amorphous scandium yttrium silicon oxide (Sc$_{0.52}$Y$_{0.33}$Si$_{0.15}$O$_{1.575}$); ML-r2SCAN (remark: a learned potential made the glass); form. energy -3.5 eV per atom